Estimates for ideal, clean interfaces

1. cubic FeNi₃(100) grown on hexagonal niobium digermanide (101̄0): ML-predicted r²SCAN+rVV10 work of interfacial separation 3.9 J m⁻²
2. trigonal tantalum hemicarbide (011̄1) grown on orthorhombic lanthanum scandate (001): ML-predicted r²SCAN+rVV10 (remark: this method failed a lab check: work of separation) work of interfacial separation 2 J m⁻²